(321) Ta₃Rh surface in No. 223
functional: ML-r2SCAN meta-GGA
work function: 4.0 eV

P63/mmc Na3As(0001) on R-3m Sr2NI(0001)
functional: ML-r²SCAN+rVV10
remark: this method failed a lab check
work of separation: 0.2 J/m²

copper metaborate (CuB₂O₄) in No. 15
functional: ML-r²SCAN+rVV10
bulk modulus: 184 GPa

rhombohedral KLaO₂(101̄4)/cubic ZnGa₂O₄(100) heterojunction
functional: ML-r²SCAN+rVV10 with HSE06 band edges
valence offset (film less substrate): 1.6 eV

strontium magnesium molybdate (Sr₂MgMoO₆) in No. 87, (231)-oriented surface, from the bulk band edges
functional: ML-HSE06 hybrid DFT
ionization potential: 7.0 eV

InSbSeS2 in R3m
functional: ML-DD-RSH-CAM with spin-orbit coupling
estimated band gap: 1.1 eV

orthorhombic lanthanum rhodate, O vacancy hopping, ion charge: -2, path: the easiest
functional: ML-r²SCAN on a learned potential's paths
migration barrier: 1.2 eV

a-SiO₂/a-HfO₂ interface with BO_x interlayer (B dose 10.9×10¹⁴ cm⁻²)
functional: ML-r2SCAN meta-GGA
remark: a learned potential made the glass; this method failed a lab check; the HfO2 is largely crystalline
threshold shift: -0.14 V

Ni₃Ge on an InGaP₂(110) substrate
functional: ML-r²SCAN with HSE06 band edges
remark: this method failed a lab check
electron barrier: 0.8 eV

junction between In₀.₈₁₂₅Ga₀.₁₈₇₅As₀.₆₈₇₅P₀.₃₁₂₅ and In₀.₃₁₂₅Ga₀.₆₈₇₅As₀.₃₁₂₅Sb₀.₆₈₇₅ on GaAs(001)
functional: ML-HSE06 with spin–orbit coupling
remark: this method failed a lab check
electron barrier from the first layer into the second: 0.4 eV

non-crystalline Si₂₀.₂Sr₁₀.₇Y₇.₂O₆₁.₉
functional: ML-r²SCAN with HSE06's shift
remark: a learned potential made the glass; this method failed a lab check
estimated Tauc gap: 6.3 eV

NaV4Co2Ni2Se10 in Cmm2
functional: ML-r2SCAN meta-GGA
estimated band gap: 0.0 eV

BaMn3S4 in Pnma
functional: ML-r²SCAN+rVV10
mean lattice thermal conductivity with one isotope of each element at 300 K by the Boltzmann equation in r2SCAN: 1.5 W/(m K)

TaRuRh in Imma
functional: ML-r2SCAN meta-GGA
plasma frequency: 4.4 eV

Fe₃AlTa₄O₁₆ in No. 5
functional: ML-r²SCAN+U
remark: without LO-TO splitting
top optical phonon: 857 cm⁻¹

LaAl0.75Sc0.25O3/YSc0.5Lu0.5O3 on PbSn0.75Ti0.25O3(001)
functional: an ML model of a dielectric-dependent hybrid with spin–orbit coupling
remark: this method failed a lab check
hole barrier from the first layer into the second: -0.2 eV